Estimates, from a fitted model

Columns: ML-estimated refractive index; ML-estimated thermal conductivity [W/(m K)]; ML-estimated characteristic Debye temperature [K]; ML-estimated bandgap [eV]; ML-estimated melting point [kelvin]
Fe4Si3O12: 2.02 7.2 640 2.36 1607
diyttrium triselenide: 2.62 2.59 250 2.22 1883
Co2HgI4 (I-42m): 2.44 0.89 110 2.25 665
MnH4NCl3: 1.66 1.40 270 4.90 541
Al9In4As12P: 3.07 6.1 330 2.02 1462
BiCr0.8Co0.2O3: 2.54 1.68 360 1.86 1514
Li2CaS2O8 (C2/c): 1.54 1.73 450 8.09 1026
Ni2H8S3Cl2O12: 1.63 2.21 380 4.26 690